ML estimates

formula  symmetry  functional  shear modulus [GPa]
Ti4CoIr2Pt  P4mm, #99  ML-r2SCAN meta-GGA  73
KCu4Nb16Te16  P4/m, #83  ML-r²SCAN+rVV10  15.8
Ba2Zr3O8  C2/m, #12  ML-r2SCAN meta-GGA  39.1
MoB3As5  P3m1, #156  ML-r²SCAN+rVV10  113
Ni7Ir3RhW2Au6  P2/m  ML-r²SCAN+rVV10  67
GdMnFeO5  Pbam, #55  ML-r²SCAN+rVV10  85
Hf2TaV3O14  R-3  ML-r²SCAN+U  32.9
Zr3TlO  Cmcm, #63  ML-r²SCAN+rVV10  59
ZrMnAl2  Cmcm, #63  ML-r2SCAN meta-GGA  71
Ru6Ga5Ge  P-3m1, #164  ML-r2SCAN meta-GGA  100
YAuZn4  P-6m2  ML-r2SCAN meta-GGA  50
Mn2Co5Sn  Cmmm, #65  ML-r2SCAN meta-GGA  91
Y5Ge4S  Pmmn, #59  ML-DFT (PBEsol)  54
platinous oxide  P63mc, #186  ML-r²SCAN+U+rVV10  40.1
Th6N5  C2/m  ML-r²SCAN+rVV10  76
Sr2PdZn  P21/m, #11  ML-r2SCAN meta-GGA  14.8